crystal	functional	interface energy per unit area [J m⁻²]
AuCu contact to O-terminated diamond(111)	ML-r2SCAN	-1.11
Sc3CoC4 on Si(110), with segregated Be	ML-r2SCAN	0.38
MgIn on CdZnTe2(001)	ML-r2SCAN	-0.16
InBi contact to CdS(10-10)	ML-r2SCAN	0.26
Ti3AlC2 on AlGaSb2(001)	ML-r2SCAN	0.12
NbPd3 contact to GaAs(110)	ML-r2SCAN	0.60
RhBi contact to β-Ga2O3(001)	ML-r2SCAN	1.42
VPd3 on Ga2AsP(110)	ML-r2SCAN	0.22
CrGe contact to AlGaN2(10-10)	ML-r2SCAN	2.23
Hf5Si3 contact to 6H-SiC(0001)	ML-r2SCAN	1.80
TiCu contact to CdSe(10-10)	ML-r2SCAN	-0.32
Mo3Ge on Si(001), with segregated Te	ML-r2SCAN	1.31
Ti5Sn3 on SiGe(110)	ML-r2SCAN	0.01
RuO2 contact to InGaAs2(001)	ML-r2SCAN	-1.24
ZrB12 contact to InGaP2(001)	ML-r2SCAN	1.25
CaSn3 contact to c-BN(001)	ML-r2SCAN	3.64
Au contact to AlN(10-10)	ML-r2SCAN	2.01
HfRh contact to c-BN(110)	ML-r2SCAN	2.74
MnSi on β-Ga2O3(-201)	ML-r2SCAN	1.26
Pd3Sn contact to 6H-SiC(000-1)	ML-r2SCAN	0.99
Ti3Rh5 contact to SiGe(110)	ML-r2SCAN	0.13
Mo2N on N-terminated diamond(110)	ML-r2SCAN	4.73
Zr3Si2 contact to diamond(110)	ML-r2SCAN	3.69
Mg2Cu contact to SiGe(001)	ML-r2SCAN	0.54